According to ML-r2SCAN+rVV10, orthorhombic ScAlN$_{2}$(100) [wurtzite (11-20)]/tetragonal BaTiO$_{3}$(100) (remark: this method failed a lab check) has a work of interfacial separation of 2.39 J m⁻².